Surrogate-model predictions

ML-predicted HSE06 gives a complex of Fe on the Hf site and a missing O atom in monoclinic HfO2 (space group P21/c) (remark: shallow levels aren't counted) a location of ε(+2/+1) above the valence band edge of 0.64 eV.